Machine-learning estimates, not calculations

Formula; Method; Remark; Result
W (100) (Im-3m)/rhombohedral BaGeF6 (01-12) interface; surrogate r2SCAN+rVV10; this method failed a lab check: work of separation; separation work 1.29 J m⁻²
cubic YPt2 (111)/hexagonal Ti3AlC2 (0001) interface; surrogate r2SCAN+rVV10; -; separation work 4.95 J m⁻²
cubic LaPb3 (110)/cubic Co2MnSi (110) interface; surrogate r2SCAN+rVV10; -; separation work 2.11 J m⁻²
Cu3Au (111) coating on CaCO3 (10−14) (calcite structure); surrogate r2SCAN+rVV10; this method failed a lab check: a work of adhesion's change between two substrates; ideal work of separation (W_sep) 0.64 J m⁻²
W (110) (Im-3m)/cubic Co (111) interface; surrogate r2SCAN+rVV10; -; separation work 5.38 J m⁻²
cubic V3Si (100)/orthorhombic Pt2Ge3 (001) interface; surrogate r2SCAN+rVV10; -; separation work 3.15 J m⁻²
cubic HfRu (110)/cubic Li2O (111) interface; surrogate r2SCAN+rVV10; this method failed a lab check: work of separation; separation work 1.11 J m⁻²
tetragonal Mn2Au (001)/cubic NaCl (100) interface; surrogate r2SCAN+rVV10; this method failed a lab check: work of separation; separation work 0.42 J m⁻²
Pm-3m Ti3AlC(110) on C2/m Ni3Sn4(001); surrogate r2SCAN+rVV10; -; separation work 3.55 J m⁻²
cubic Pd (100)/orthorhombic CdP2 (010) interface; surrogate r2SCAN+rVV10; this method failed a lab check: work of separation; separation work 2.77 J m⁻²
hexagonal Ti (10-10)/cubic LaH2 (111) interface; surrogate r2SCAN+rVV10; -; separation work 2.15 J m⁻²
cubic ZrMo2 (111)/cubic TbMg (111) interface; surrogate r2SCAN+rVV10; -; separation work 3.67 J m⁻²
cubic CaF2 (111)/monoclinic GdNbO4 (22-1) interface; surrogate r2SCAN+rVV10; -; separation work 1.23 J m⁻²
tetragonal HfSiO4 (100)/rhombohedral TlErS2 (0001) interface; surrogate r2SCAN+rVV10; -; separation work 0.24 J m⁻²
Pm-3n V3Sb(110) on Pa-3 MgTe2(100); surrogate r2SCAN+rVV10; this method failed a lab check: work of separation; separation work 3.05 J m⁻²
K (110) coating on WC-terminated W2C (110) (ζ-Fe2N structure); surrogate r2SCAN+rVV10; this method has passed no lab check, and failed one on pairs that react; ideal work of separation (W_sep) 1.28 J m⁻²
cubic ScSe (100)/orthorhombic TiSi (110) interface; surrogate r2SCAN+rVV10; -; separation work 1.36 J m⁻²
Ti(0001) on Ta2Si(112) (CuAl2 structure); surrogate r2SCAN+rVV10; this method has passed no lab check, and failed one on pairs that react; ideal work of separation (W_sep) 4.65 J m⁻²
monoclinic Hf2Te (001)/TiO2 (100) (P4_2/mnm) interface; surrogate r2SCAN+rVV10; this method failed a lab check: work of separation; separation work 1.2 J m⁻²
tetragonal MnGa (001)/cubic NaCl (110) interface; surrogate r2SCAN+rVV10; this method failed a lab check: work of separation; separation work 0.48 J m⁻²
hexagonal Zr5Al3C (10-10)/tetragonal ZrAl3 (001) interface; surrogate r2SCAN+rVV10; -; separation work 3.3 J m⁻²
hexagonal Hf5Si3 (10-10)/rhombohedral Ti5Al2C3 (0001) interface; surrogate r2SCAN+rVV10; -; separation work 4.21 J m⁻²
orthorhombic FeB (001)/rhombohedral Ni3Se2 (01-12) interface; surrogate r2SCAN+rVV10; -; separation work 1.95 J m⁻²
cubic YbHg (110)/cubic LuMg (110) interface; surrogate r2SCAN+rVV10; -; separation work 2.29 J m⁻²